Estimates for ideal, clean interfaces

surrogate r²SCAN+rVV10 gives R-3m PtCoO2(01-12) on I4/mmm HfH2(101) a work of separation of 2.87 J/m^2.